Calculated results with some random noise added

Crystal	Space group	System	Functional	Remark	Result
Al2O3	R-3c	migration of interstitial N, corundum, charge -3	approximate HSE06	-	rate-limiting migration barrier (in all three dimensions) 2.48 eV
HfSiO4	-	Ge interstitial carrying total charge 0, zircon-type	approximate r2SCAN	The lowest form's or the saddle's largest moves, in the smaller cell and then in HSE06, add up to over 0.8 Å, so HSE06's value is less sure	migration barrier (along [0 0 1]) 0.33 eV
HfO2	-	K in interstitial configuration in charge state +1, monoclinic	approximate HSE06	-	migration enthalpy (along [0 1 0]) 2.32 eV
SiO2	P3221	Zn migration by the interstitial mechanism, α-quartz, charge 0	approximate r2SCAN	-	kinetic barrier to long-range diffusion (along [0 0 1]) 0.15 eV
ZnS	-	Al atom at an interstitial site in charge state +3, zinc-blende	approximate r2SCAN	In r2SCAN a form with the displaced host atom further from the guest, or the host further rearranged, lies up to 0.3 eV below the lowest compact form	kinetic barrier to long-range diffusion (in all three dimensions) 1.96 eV
bulk 2H-WSe2	-	Zr atom at an interstitial site with charge +2, unpaired electrons: 2	approximate r2SCAN	r2SCAN's barrier changed by -0.15 eV from the smaller supercell to the larger, so it may not be converged in the cell's size	energy barrier for diffusion (excluding formation) (within the (0 0 1) plane) 0.9 eV
anatase TiO2	-	Pd in interstitial configuration [+2]	approximate r2SCAN	-	migration barrier (in all three dimensions) 1.16 eV
Ga2O3	C2/m	Ge on interstitial sites in charge state +4, β-phase	approximate r2SCAN	In r2SCAN a form with the displaced host atom further from the guest, or the host further rearranged, lies up to 0.1 eV below the lowest compact form	hopping barrier for long-range diffusion (along [0 0 1]) 0.71 eV
Sc2O3	Ia-3	vacancy-mediated aluminum diffusion, bixbyite, on Sc's site, paired with a vacancy of Sc, charge -3	approximate HSE06	-	migration energy (in all three dimensions) 2.11 eV